Estimates for ideal, clean interfaces

ML-r²SCAN+rVV10 run on Pm-3m CuAu3(110) on I-42d AgAlTe2(101) (remark: this method failed a lab check: work of separation) finished: interfacial work of separation = 1.29 J m⁻²
ML-r²SCAN+rVV10 run on Nb (110) deposited on Si-terminated CoSi (111) (remark: this method has passed no lab check, and failed one on pairs that react) finished: interfacial work of separation = 4.45 J m⁻²
ML-r²SCAN+rVV10 run on GaAs (111)A (F-43m)/Li2Te (111) (Fm-3m) junction finished: interfacial work of separation = 0.54 J m⁻²
ML-r²SCAN+rVV10 run on NiSb2 (110) (Pnnm)/CaTiO3 (001) (Pnma) junction (remark: this method failed a lab check: work of separation) finished: interfacial work of separation = 0.78 J m⁻²
ML-r²SCAN+rVV10 run on P4/mmm FeNi(100) on P63/mcm Y5Ge3(10-10) finished: interfacial work of separation = 3.42 J m⁻²
ML-r²SCAN+rVV10 run on TiTc (111) (Pm-3m)/Cs (111) (Im-3m) junction finished: interfacial work of separation = 0.94 J m⁻²
ML-r²SCAN+rVV10 run on NbTe4 (100) (P4/mcc)/LuTaO4 (11-1) (P2/c) junction (remark: this method failed a lab check: work of separation) finished: interfacial work of separation = 0.36 J m⁻²
ML-r²SCAN+rVV10 run on VIr3 (110) (Pm-3m)/Fe3C (010) (Pnma) junction finished: interfacial work of separation = 5.74 J m⁻²
ML-r²SCAN+rVV10 run on YB12 (110) (Fm-3m)/Li2Se (110) (Fm-3m) junction (remark: this method failed a lab check: work of separation) finished: interfacial work of separation = 1.29 J m⁻²
ML-r²SCAN+rVV10 run on CoAl (110) deposited on HfC (001) (remark: this method has passed no lab check, and failed one on pairs that react) finished: interfacial work of separation = 2.67 J m⁻²
ML-r²SCAN+rVV10 run on YF3 (010) (Pnma)/KNO3 (11-20) (R3m) junction finished: interfacial work of separation = 0.4 J m⁻²
ML-r²SCAN+rVV10 run on WP2 (010) (Cmc2_1)/Nb (100) (Im-3m) junction finished: interfacial work of separation = 4.78 J m⁻²
ML-r²SCAN+rVV10 run on Nb5Se4 (110) (I4/m)/SrGa4 (103) (I4/mmm) junction finished: interfacial work of separation = 1.04 J m⁻²
ML-r²SCAN+rVV10 run on ScNiBi (110) (F-43m)/RuSb2 (010) (Pnnm) junction finished: interfacial work of separation = 1.81 J m⁻²
ML-r²SCAN+rVV10 run on Fm-3m KBr(100) on Immm Na2PtO2(001) finished: interfacial work of separation = 0.58 J m⁻²
ML-r²SCAN+rVV10 run on MgO (100) (Fm-3m)/Pb2OClF (010) (Cmme) junction finished: interfacial work of separation = 0.27 J m⁻²
ML-r²SCAN+rVV10 run on CaIr2P2 (10-10) (P3_221)/CuGaS2 (101) (I-42d) junction finished: interfacial work of separation = 1.18 J m⁻²
ML-r²SCAN+rVV10 run on Be (0001) deposited on BaO-terminated BaZrO3 (001) (remark: this method failed a lab check: a work of adhesion's change between two substrates) finished: interfacial work of separation = 0.88 J m⁻²
ML-r²SCAN+rVV10 run on CeO2 (111) (Fm-3m)/BeS (110) (F-43m) junction finished: interfacial work of separation = 1.24 J m⁻²
ML-r²SCAN+rVV10 run on Zr5Al3C (10-10) (P6_3/mcm)/In (101) (I4/mmm) junction finished: interfacial work of separation = 2.17 J m⁻²
ML-r²SCAN+rVV10 run on Al (100) (Fm-3m)/Ge (111) (Fd-3m) junction (remark: this method failed a lab check: work of separation) finished: interfacial work of separation = 1.91 J m⁻²
ML-r²SCAN+rVV10 run on P63/mcm Hf5Ge3(10-10) on P4/nmm SmSF(001) (remark: this method failed a lab check: work of separation) finished: interfacial work of separation = 2.37 J m⁻²
ML-r²SCAN+rVV10 run on YGa2 (0001) (P6/mmm)/HfGe2 (001) (Cmcm) junction finished: interfacial work of separation = 2.35 J m⁻²
ML-r²SCAN+rVV10 run on MoO3 (100) (Pnma)/La2Zr2O7 (110) (Fd-3m) junction finished: interfacial work of separation = 0.42 J m⁻²
ML-r²SCAN+rVV10 run on ScPt (110) (Pm-3m)/Si (111) (Fd-3m) junction (remark: this method failed a lab check: work of separation) finished: interfacial work of separation = 3.06 J m⁻²
ML-r²SCAN+rVV10 run on Imm2 Cu2GeTe3(010) on C2/m Nb6C5(110) finished: interfacial work of separation = 2.01 J m⁻²
ML-r²SCAN+rVV10 run on Pt (111) (Fm-3m)/SrCaSi (001) (Pnma) junction (remark: this method failed a lab check: work of separation) finished: interfacial work of separation = 3.27 J m⁻²
ML-r²SCAN+rVV10 run on Pa-3 ZnSe2(110) on Fm-3m Ar(110) finished: interfacial work of separation = 0.17 J m⁻²
ML-r²SCAN+rVV10 run on P4/mmm CuAu(110) on P6/mmm CoSn(20-21) finished: interfacial work of separation = 2.46 J m⁻²
ML-r²SCAN+rVV10 run on YGe3 (010) (Cmcm)/ErSb (100) (Fm-3m) junction finished: interfacial work of separation = 1.68 J m⁻²
ML-r²SCAN+rVV10 run on Pm-3m LuPd(111) on Fm-3m NbN(100) finished: interfacial work of separation = 1.88 J m⁻²
ML-r²SCAN+rVV10 run on BaPd (010) (Cmcm)/Na (100) (Im-3m) junction finished: interfacial work of separation = 0.45 J m⁻²